A machine-learned model estimated all of the following values to approximate the stated functional; they are not calculations or measurements. Some random noise has been added.

Our estimated HSE06 estimate of the pair binding energy for neutral defects (energy cost of separating the pair) for La on Ce's site next to Sb on O's site in ceria (CeO2) (Fm-3m) is -0.1 eV.
Based on estimated HSE06, the pair binding energy (neutral defects, > 0 is attractive) for a magnesium–chlorine defect pair (Mg_B–Cl_i) in BN (boron nitride) (F-43m) is estimated at about 2.74 eV.
Estimated HSE06 puts the binding energy (positive if they attract) (between neutral defects) for a pair made of an Au interstitial and a Sb-for-Ti substitution in rutile titania (P42/mnm, No. 136) at 1.6 eV.
Estimated HSE06 predicts the binding energy (positive if they attract) (between neutral defects) for a pair made of a vanadium-for-Zn substitution and interstitial Fe in wurtzite OZn to be 1.7 eV.
The estimated HSE06 data give the complex binding energy (positive means attraction) for neutral defects for a tungsten–molybdenum defect pair (W$_\text{i}$–Mo$_\text{Ti}$) in rutile TiO$_{2}$ as 2.92 eV.
Result for a vacancy of O next to Pd on Sc's site in cubic Sc2O3 (Ia-3), estimated HSE06 level, pair binding energy (energy cost of separating the pair) for neutral pair from neutral constituents: about 1.93 eV.
The estimated HSE06 binding energy (positive if they attract) (between neutral defects) for the (Pt_i–Ni_i) defect complex in alpha-alumina is 2.45 eV.
The table lists the estimated HSE06 Eb for neutral defects (energy released on pairing) for the complex formed by As substituting for C and a Ti interstitial defect in zinc blende carborundum as about 0.6 eV.
The estimated HSE06 prediction for the binding energy of the complex (neutral pair from neutral constituents, positive = bound) of a vacancy of O next to interstitial Cu in rutile GeO2 (P42/mnm) is 2.4 eV.
For a phosphorus substitutional on nitrogen complexed with a zirconium substitutional on aluminum in wurtzite aluminum nitride, the association energy for neutral pair from neutral constituents (isolated defects minus complex) expected from estimated HSE06 is 0.4 eV.
The value we adopt for the estimated HSE06 Eb (neutral defects, energy cost of separating the pair) of F on O's site next to interstitial Ag in monoclinic ZrO2 (P21/c) is 0.05 eV.
